Surrogate-model predictions

RbErO$_2$ (10$\bar{1}$4) on a Ba$_2$ZnBi$_2$ (010) substrate
functional: ML-estimated r2SCAN+rVV10
separation work: 0.6 J/m^2

Pmmn Cu3Al(021) on P-3m1 PtTe2(0001)
functional: ML-estimated r2SCAN+rVV10
separation work: 1.1 J/m^2

C2 Ni5Ge3(110) on Fm-3m Li2O(111)
functional: ML-estimated r2SCAN+rVV10
remark: this method failed a lab check: work of separation
separation work: 1 J/m^2

Fe (110) on a VB$_2$ (10$\bar{1}$2) substrate
functional: ML-estimated r2SCAN+rVV10
separation work: 4.4 J/m^2

CaAg (111) on a NbSi$_2$ (10$\bar{1}$1) substrate
functional: ML-estimated r2SCAN+rVV10
separation work: 2 J/m^2

CoAl(110) on Y2O3(110) (bixbyite structure)
functional: ML-estimated r2SCAN+rVV10
remark: this method failed a lab check: a work of adhesion's change between two substrates
ideal work of separation (W$_{sep}$): 1.8 J/m^2

Fd-3m LaMg2(111) on Fm-3m LaH2(111)
functional: ML-estimated r2SCAN+rVV10
separation work: 1.2 J/m^2

I-4 Ni3P(110) on P6/mmm LaZn5(10-10)
functional: ML-estimated r2SCAN+rVV10
separation work: 2.6 J/m^2

Mo (110) on a Nb-terminated Nb$_2$AlC (0001) substrate
functional: ML-estimated r2SCAN+rVV10
remark: this method has passed no lab check, and failed one on pairs that react
ideal work of separation (W$_{sep}$): 5.4 J/m^2

Ni$_2$In$_3$ (0001) on a Bi$_2$O$_2$S (110) substrate
functional: ML-estimated r2SCAN+rVV10
remark: this method failed a lab check: work of separation
separation work: 0.7 J/m^2

FeAl$_3$Si$_2$ (001) on a SrTiO$_3$ (100) substrate
functional: ML-estimated r2SCAN+rVV10
remark: this method failed a lab check: work of separation
separation work: 1.7 J/m^2

Si (100) on a NaCl (110) substrate
functional: ML-estimated r2SCAN+rVV10
separation work: 0.5 J/m^2